Estimates, from a fitted model

# ML-estimated modulus of rigidity [GPa]; ML-estimated bulk modulus B [GPa]
Cs3AlAg6I12: 4.73 10.6
Zr3AlC: 85 126
CrNiC: 102 225
Ti3Si0.1Ge0.9C2: 134 185
Co1.4Ni0.6TaGe: 73 205
GaInF6: 32.3 22.9
BaNi3F8: 35.2 70
Ta2SeO6: 53 100
SiW: 150 257
Pt0.1Pd0.9: 53 206
Cr4KBiO14: 16.2 33.4
Mg0.99Mn0.01O2H2: 36.9 40.8
Cu0.61Co2.39O4 [No. 227]: 58 194
NaNb3C4O14: 24.3 45.8
La5ZnPb3: 25.5 51
Nb9Mo15Pd: 82 241
In0.01Si0.99: 58 93
Mg3Sb1.97Te0.03: 15.4 39.1
Gd4Ti(TeO)4: 28.2 52
LaMo2: 32.0 115
MoC: 238 351
CoScF6 [No. 148]: 26.3 15.3
MgAl12: 31.2 70
Lu3InC: 78 101
Zn2SnGeAs4: 36.8 67
La2ZrTeO4: 45.6 95
Sc2W4O11: 88 200
Na4SrGa15As14P3: 29.0 54
Ta6AlGeC4: 126 239
Lu0.92Ca0.08C0.98: 77 127
Au2Co2F14HgTl2: 16.8 50
BaPdBN: 40.8 87